Output of a DFT surrogate for possibly hypothetical materials (not simulated directly).

* monoclinic Ba2GaGeN [P21/m, monoclinic], hydrogen interstitial, under the most favorable growth conditions for the defect: ML-r²SCAN+rVV10 with HSE06 band edges (remark: further charges may be stable) defect formation energy at mid-gap 0.48 eV
* tetragonal Cu2InAlS4 [I-4, tetragonal], vanadium substitutional on copper, under the most favorable growth conditions for the defect: ML-r²SCAN with HSE06 band edges (remark: further charges may be stable) defect formation energy at mid-gap 1.55 eV
* tetragonal BaAg2S2 [I4/mmm, tetragonal], strontium substitutional on silver, under the most favorable growth conditions for the defect: ML-r²SCAN+rVV10 with HSE06 band edges (remark: further charges may be stable) defect formation energy at mid-gap 1.59 eV
* La3AuGeS7 [P21], Mn on Au's site, in the growth that favours it most: ML-r²SCAN+rVV10 with HSE06 band edges (remark: further charges may be stable) defect formation energy at mid-gap 0.25 eV
* CdSe [P63mc], Br on Se's site, in the growth that favours it most: ML-r²SCAN+rVV10 with HSE06 band edges (remark: further charges may be stable) defect formation energy at mid-gap -0.25 eV
* orthorhombic Y2LuHf2GaO10 [Imma, orthorhombic], yttrium self-interstitial, under the most favorable growth conditions for the defect: ML-r²SCAN with HSE06 band edges (remark: further charges may be stable) defect formation energy at mid-gap 2.26 eV
* tetragonal Sr2InTaO6 [I4/m, tetragonal], lithium substitutional on strontium, under the most favorable growth conditions for the defect: ML-r²SCAN with HSE06 band edges (remark: further charges may be stable) defect formation energy at mid-gap 0.36 eV
* tetragonal GeS2 [I-42d, tetragonal], chlorine substitutional on sulfur, under the most favorable growth conditions for the defect: ML-r²SCAN with HSE06 band edges (remark: further charges may be stable) defect formation energy at mid-gap 1.10 eV